# Values estimated by a neural network for possibly hypothetical materials (not first-principles results)

ML-r2SCAN+rVV10 gives a-Al30.1Zn12.3O57.5 (remark: a learned potential made the glass) a mass density of 3.69 g/cm3. ML-r2SCAN+rVV10 predicts that amorphous iron-silicon-antimony-tellurium (14 at.% Fe, 37 at.% Si, 13 at.% Sb and 36 at.% Te) (remark: a learned potential made the glass) has a mass density of 4.76 g/cm3. ML-r2SCAN+rVV10 gives a-IGTO (Sn:In:Ga = 60:32:8) (remark: a learned potential made the glass) a mass density of 6.61 g/cm3. ML-r2SCAN+rVV10 gives a-La29.7Ca16.7O38N15.5 (remark: a learned potential made the glass) a mass density of 5.13 g/cm3. ML-r2SCAN+rVV10 gives a-Si22Hf7.5Ta3.3O67.2 (remark: a learned potential made the glass) a mass density of 4.14 g/cm3. ML-r2SCAN+rVV10 gives amorphous antimony-tellurium-selenium (19 at.% Sb, 17 at.% Te and 64 at.% Se) (remark: a learned potential made the glass) a mass density of 5.06 g/cm3. ML-r2SCAN+rVV10 gives amorphous Hf89Ta7La4 oxide (remark: a learned potential made the glass) a mass density of 9.29 g/cm3. ML-r2SCAN+rVV10 gives amorphous Ge16As6Te54S24 (remark: a learned potential made the glass) a mass density of 4.72 g/cm3. ML-r2SCAN+rVV10 predicts that a-Si34.1W2.2O41.4N22.3 (remark: a learned potential made the glass) has a mass density of 2.94 g/cm3. ML-r2SCAN+rVV10 predicts that a-Ta12.2Si10Te9.1O68.7 (remark: a learned potential made the glass) has a mass density of 5.35 g/cm3. ML-r2SCAN+rVV10 gives a-(Te0.67Ti0.33)O2 (remark: a learned potential made the glass) a mass density of 5.06 g/cm3. ML-r2SCAN+rVV10 gives amorphous Y-doped P2O5 (20 cation % Y) (remark: a learned potential made the glass) a mass density of 2.98 g/cm3.